- V$_{2}$AlC(0001) (P6$_{3}$/mmc) on a Hf$_{2}$Si(211) (I4/mcm) substrate: ML-r2SCAN+rVV10 contact potential 0.61 eV
- Ta$_{2}$Se$_{3}$(10-1) (P2$_{1}$/m) on a NiS(02-21) (R3m) substrate: ML-r2SCAN+rVV10 contact potential -0.77 eV
- Pnma Co2Si(100) on I-43d Y2C3(110), fit 2: ML-r2SCAN+rVV10 contact potential 1.35 eV
- Fm-3m HfC(100) on Pmmn RuB2(110): ML-r2SCAN+rVV10 contact potential -1.07 eV
- TiSi$_{2}$(010) (Cmcm) on a Ni$_{3}$Se$_{2}$(10-11) (R32) substrate, coincidence cell 2: ML-r2SCAN+rVV10 contact potential -0.92 eV
- Pm-3m LaPd3(110) on P42/mnm CrO2(110), fit 4: ML-r2SCAN+rVV10 contact potential -2.49 eV
- Hf(10-10) (P6$_{3}$/mmc) on a PdCu$_{3}$(111) (Pm-3m) substrate: ML-r2SCAN+rVV10 contact potential -0.96 eV
- Sn(110) (I4$_{1}$/amd) on a W(110) (Im-3m) substrate: ML-r2SCAN+rVV10 contact potential -0.45 eV
- Ac(111) (Fm-3m) on a TaSe$_{3}$(10-1) (P2$_{1}$/m) substrate: ML-r2SCAN+rVV10 contact potential -2.07 eV
- P4/mbm Ta3B2(100) on P63/m Nb3Se4(10-10): ML-r2SCAN+rVV10 contact potential 0.20 eV
- ZrRh$_{3}$(100) (Pm-3m) on a LiZn(110) (Fd-3m) substrate: ML-r2SCAN+rVV10 contact potential 0.93 eV
- ZrGe$_{2}$(010) (Cmcm) on a ZrN(100) (Fm-3m) substrate: ML-r2SCAN+rVV10 contact potential 2.25 eV